Machine-learning estimates, not calculations

compound & method & remark & work of separation W_sep [J m-2] \\
\hline
AgMg(110) on Mo2C(111) (ζ-Fe2N structure) & ML-estimated r²SCAN+rVV10 & this method has passed no lab check, and failed one on pairs that react & 2.42 \\
film of silver (110) [Fm-3m] on Ge2ON2 (110) [Cmc21] & ML-estimated r²SCAN+rVV10 & this method failed a lab check: work of separation & 1.38 \\
film of palladium (100) [Fm-3m] on copper cadmium tin sulfide (001) [I-42m] & ML-estimated r²SCAN+rVV10 & this method failed a lab check: work of separation & 1.63 \\
film of SrGa4 (101) [I4/mmm] on NbBO4 (100) [I41/amd] & ML-estimated r²SCAN+rVV10 & this method failed a lab check: work of separation & 1.1 \\
film of palladium monogermanide (111) [Pnma] on CoGa (111) [Pm-3m] & ML-estimated r²SCAN+rVV10 & - & 3.48 \\
film of TmAu (110) [Pm-3m] on copper disulfide (110) [Pa-3] & ML-estimated r²SCAN+rVV10 & - & 2.87 \\
Fddd TiSi2(010) on P63/mmc Ti2GaC(0001) & ML-estimated r²SCAN+rVV10 & - & 3.86 \\
film of niobium nitride (10-11) [P-6m2] on cobalt (0001) [P63/mmc] & ML-estimated r²SCAN+rVV10 & - & 4.14 \\
film of gold (100) [Fm-3m] on titanium (10-10) [P63/mmc] & ML-estimated r²SCAN+rVV10 & - & 4.14 \\
P42/mnm SnO2(100) on Pnma SrHfO3(001) & ML-estimated r²SCAN+rVV10 & - & 2.73 \\
film of Pt2Ge3 (100) [Pnma] on YPt3 (100) [Pm-3m] & ML-estimated r²SCAN+rVV10 & - & 3.97 \\
film of Cu2HgSiTe4 (001) [I-42m] on cadmium sulfide (100) [F-43m] & ML-estimated r²SCAN+rVV10 & - & 1.2 \\
I41md NbAs(001) on P4/mmm Ba2Nb5O9(001) & ML-estimated r²SCAN+rVV10 & - & 2.5 \\
P2/c ScNbO4(010) on C2/m HgCdO2(11-1) & ML-estimated r²SCAN+rVV10 & - & 1.12 \\
Pm-3m ThRh3(100) on Fm-3m SrO(100) & ML-estimated r²SCAN+rVV10 & this method failed a lab check: work of separation & 1.47 \\
film of Nb2Se3 (10-1) [P21/m] on BaAg5 (11-21) [P6/mmm] & ML-estimated r²SCAN+rVV10 & - & 1.01 \\
film of Ir2Si (001) [Pnma] on SrNbO3 (010) [Pnma] & ML-estimated r²SCAN+rVV10 & - & 2.67 \\
film of RbLuO2 (10-14) [R-3m] on SrSi6N8 (110) [Imm2] & ML-estimated r²SCAN+rVV10 & - & 1.3 \\
Pm-3m ScF3(100) on P4/nmm PrOI(001) & ML-estimated r²SCAN+rVV10 & - & 0.35 \\
film of indium (110) [I4/mmm] on Zn3Mo2O9 (001) [P21/m] & ML-estimated r²SCAN+rVV10 & this method failed a lab check: work of separation & 0.47 \\
film of iridium (110) [Fm-3m] on ruthenium (0001) [P63/mmc] & ML-estimated r²SCAN+rVV10 & - & 5.23 \\
film of BaPdS2 (110) [Cmcm] on molybdenum disulfide (0001) [P63/mmc] & ML-estimated r²SCAN+rVV10 & - & 0.41 \\
film of tin (100) [I41/amd] on sodium arsenide (0001) [P63/mmc] & ML-estimated r²SCAN+rVV10 & this method failed a lab check: work of separation & 0.59 \\
film of Ag3Sn (001) [Pmmn] on tantalum monoboride (001) [Cmcm] & ML-estimated r²SCAN+rVV10 & - & 2.61 \\